Rough figures, taken from calculations and perturbed at random.

Next is a substitutional O impurity at the C site adjacent to a vacant C site in 3C-silicon carbide (F$\bar{4}$3m), where approximate HSE06 puts the binding energy E$_b$ for neutral pair from neutral constituents (energy released on pairing) at about 2.49 eV.
For Ga on Al's site next to a vacancy of Al in θ-Al2O3 (C2/m) (remark: Ga_Al–v_Al(-3) may not be converged; v_Al(-3) may not be converged), the binding energy E$_b$ for Ga$_{Al}$ (q = 0) + Va$_{Al}$ (q = -3) ⇌ (Ga$_{Al}$–Va$_{Al}$) (q = -3) (energy released on pairing) expected from approximate PBE0 is 0.34 eV.
Estimated binding energy E$_b$ for Ga$_{Al}$ (q = 0) + Ga$_{Al}$ (q = 0) ⇌ (Ga$_{Al}$–Ga$_{Al}$) (q = 0) (energy released on pairing) for a substitutional Ga impurity at the Al site adjacent to a substitutional Ga impurity at the Al site in theta-alumina (approximate PBE0): about -0.01 eV.
We consider Sr on La's site next to a vacancy of Al in rhombohedral LaAlO3 (R-3c) (remark: the host may rearrange around Sr_La–v_Al(0)), for which the approximate HSE06 binding energy E$_b$ for neutral pair from neutral constituents (energy released on pairing) is 1.72 eV.
Approximate PBE0 predicts the (0/-) defect level above the top of the valence band for a substitutional Al impurity at the Hf site adjacent to a substitutional Zr impurity at the Hf site in monoclinic hafnium oxide (P2$_1$/c) to be about 0.6 eV.
If you need the band offset CBM(WSi$_2$N$_4$) − CBM(HfNCl) for 1L-WSi$_2$N$_4$/1L-HfNCl, approximate r2SCAN+rVV10 with HSE06 band edges gives 0.97 eV.
Entry for N on O's site next to Y on Hf's site in monoclinic HfO2 (P21/c) (remark: the host may rearrange around N_O–Y_Hf(+2); the host may rearrange around N_O–Y_Hf(+1)): approximate HSE06 (2+/+) defect level above the top of the valence band = about 1.70 eV.
Entry for carbon sitting on arsenic or phosphorus sites where the In$_{0.5}$Ga$_{0.5}$As layer meets the underlying InP(001) (1.43×10¹⁴ per cm²): approximate HSE06 impurity energy difference (In$_{0.5}$Ga$_{0.5}$As bulk minus InP bulk) = -0.46 eV.
For crystalline Ru$_3$Ti in contact with a-ZrO$_2$, with 4.5 interfacial O atoms per nm² (remark: a learned potential made the glass), the unrelaxed W$_{ad}$ at the approximate r²SCAN level of theory is 3.49 J/m2.
In the case of Cd0.125Mg0.875S/MgS0.9375Se0.0625 on GaAs(001), the band offset VBM(Cd$_{0.125}$Mg$_{0.875}$S) − VBM(MgS$_{0.9375}$Se$_{0.0625}$) from approximate HSE06 + spin-orbit coupling is 0.12 eV.
The approximate HSE06 value of the (+/0) defect level above the top of the valence band for Ca on Al's site next to a vacancy of O in α-Al2O3 (R-3c) is 4.5 eV.
The table lists the approximate r²SCAN E$_{rel}$ (lowest found at r = 4.52 Å, q = 0, zero at the nearest pair) for F on O's site next to Sc on Hf's site in monoclinic HfO2 (P21/c) as about 0.4 eV.
